Calculated results with some random noise added

formula	space group	case	functional	binding energy (attraction positive) for C_O(0) + F_O(+1) → C_O–F_O(+1) [eV]
o-HfO2	Pca21	nearest-neighbour configuration of one F atom in place of a host O atom and one C atom in place of a host O atom	approximate HSE06	-0.22